Estimates, from a fitted model

ML-estimated Debye temperature Θ_D [K]:
SiPtRh3 (space group P213): 333
LuScGa6: 260
LuPdAs: 249
Nb20.4Ge3.9Ru1.425Rh4.275: 377
Ga5S2: 298
ZrCu0.0485Ag0.0015Te3: 184
La3Hf4: 172
Nb3TlO3: 353
ZrSiRh2: 347
TiNb2Mn: 325
KN2: 273
BiPd5P (space group P4/mmm, #123): 215
Ba3ZnPtO6: 324
FePtBi3: 139
TmSi3Ni: 427
LiCd2S3: 245